Calculated results with some random noise added

With approximate HSE06 hybrid DFT, we obtain for the complex formed by magnesium at the hafnium position and zirconium at the hafnium position (Mg(Hf)–Zr(Hf)) in ferroelectric orthorhombic HfO2 a binding energy of the complex for Mg(Hf)²⁻ + Zr(Hf)⁰ ⇌ (Mg(Hf)–Zr(Hf))²⁻ (> 0 is attractive) of 0.13 eV.